Estimates, from a fitted model

# ML-estimated bandgap [eV]
Mn0.31Zn0.69SiN2 3.94
C0.5B0.5 2.35
K1 Nd1 P2 S6 2.99
Ga2CuNaSe4 1.88
LiYGeS4 3.03
K2 Mo3 O16 Se3 3.10
NbTeH6C0.8B1.2Cl5 (Cmc21) 2.25
Na0.75GdAg0.25S2 2.80
Al2 Mn1 S6 Zr1 2.04
NaPr2SbO6 4.01
Co1 Na2 S8 Sn3 1.59
Eu0.95Ba0.05Zn2Sb2 0.44
LaBiCr0.05S0.95SeO 0.42
cubic RbZr0.2W1.8O6 (#227) 3.38
Se3 Si2 2.47
Ho7 K1 S11 2.33
NdAl3S5.52Se0.48 2.92
Sn0.412Cd0.618Te 0.63
TmTlS2 1.99
SiSe0.16S1.84O6 5.45
Cs3NdI5.52Cl0.48 3.94
Ga0.98Al0.02Sb 0.74
Cs1 Cu2 H3 3.17
ErPTe0.7Se0.3 0.68
Hg2 Mg1 Te5 Zn2 1.15
LuP0.08N0.92 1.53
Fe1.55Ga0.45O3 2.21
Cu2 Ge1 Se2 Te1 0.75
GaCuOS 2.22
Cr1 Cs1 Nb1 O6 Tl1 2.09
Eu0.08Ba0.92ZrSe3 1.05
Sr1.84Ba0.16MgB2O6 7.05